# Properties predicted by machine learning for known or invented materials

When non-crystalline Ge0.23Si0.54Te0.23 is calculated with ML-r2SCAN+rVV10 (remark: a learned potential made the glass), the E_form is 0.14 eV per atom.

When amorphous Bi53Zr47 oxide is calculated with ML-r2SCAN+rVV10 (remark: a learned potential made the glass), the E_form is -2.51 eV per atom.

We ran ML-r2SCAN+rVV10 on non-crystalline Sn0.5La0.26In0.24O1.75 (remark: a learned potential made the glass) and found that its E_form is -2.26 eV per atom.

When amorphous Ni60La16Zr18Co6 is calculated with ML-r²SCAN (remark: a learned potential made the glass), the E_form is -0.23 eV per atom.